A fitted model's guesses (not simulated directly).

Q: What does ML-r2SCAN+rVV10 give for R-3m PdCoO2(0001) on P63/mmc NiSb(0001), fit 4?
A: The contact potential difference Φ(film) − Φ(substrate) is 0.02 eV.

Task: estimate the ML-r2SCAN+rVV10 result for Pm-3m PrMg(100) on Fm-3m TiC(100).
Answer: contact potential difference Φ(film) − Φ(substrate) -2.00 eV

Task: estimate the ML-r2SCAN+rVV10 result for P42/mnm IrO2(110) on Fm-3m Pt(111).
Answer: contact potential difference Φ(film) − Φ(substrate) 0.16 eV

Task: estimate the ML-r2SCAN+rVV10 result for tetragonal TiH2 (101) covered by B2 HoMg (110).
Answer: contact potential difference Φ(film) − Φ(substrate) -0.40 eV

Task: estimate the ML-r2SCAN+rVV10 result for cubic ZrMo2 (110) covered by orthorhombic Ag3Sn (100).
Answer: contact potential difference Φ(film) − Φ(substrate) 0.55 eV

Q: What does ML-r2SCAN+rVV10 give for Pm-3m ScPd3(110) on P42/mnm TaO2(100)?
A: The contact potential difference Φ(film) − Φ(substrate) is -0.29 eV.

Task: estimate the ML-r2SCAN+rVV10 result for fcc Cu (111) covered by hexagonal WB2 (0001).
Answer: contact potential difference Φ(film) − Φ(substrate) 0.03 eV

Q: What does ML-r2SCAN+rVV10 give for hexagonal Ru (0001) covered by trigonal Ti2O (0001), lattice match 4?
A: The contact potential difference Φ(film) − Φ(substrate) is -0.40 eV.